compound & space group & functional & r²SCAN adsorption energy of OOH [eV] \\
\hline
CoNi₃H₈ (100) surface & Pm-3m, #221 & ML-DFT-r2SCAN & 3.51 \\